Output of a DFT surrogate for real and hypothetical materials (not simulated directly):

## Zr₁₆Cd₈C₇S in #166
ML-r²SCAN results
(ρλ)_max (worst transport axis): 73 ×10⁻¹⁶ Ω m²

## K₅NiO₄ in #2
ML-r2SCAN+U results
net magnetization: 0.065 T

## HfSnO₄ in #65
ML-DD-r2SCANH with spin-orbit coupling results
DD-r2SCANH minimum direct gap minus fundamental gap: 0.000 eV

## Y9In8Fe7Ag in Pnma
ML-r²SCAN results
ε_2 at 1.5 eV excluding the intraband (Drude) term: 24.4

## Ca₂ZnS₃ in #62
ML-r2SCAN+rVV10 results
F_vib(600 K): -130 meV/atom

## MgLiSi in Pnma
ML-r²SCAN results
elastic tensor component C66: 36.9 GPa

## Sc₁₈Sn₃Ir₆RuRh₄ in #35
ML-r²SCAN results
elastic modulus: 133 GPa

## SrBi(BO₃)₂ in #148
ML-r²SCAN results
ε_2 at 1.5 eV excluding the intraband (Drude) term: 0.521

## AgHg₂AlS₄ in #82
ML-r²SCAN results
phonon band centre: 187 cm^-1

## Ge(VO₄)F in #62
ML-HSE results
electronic polarizability volume: 9.4 Å³ per formula unit

## Fe₇Al₈ in #167
ML-r²SCAN results
ρ: 5.05 g/cm^3

## NiCoF6 in R-3
ML-r2SCAN+U results
F_vib(100 K): 60.8 meV/atom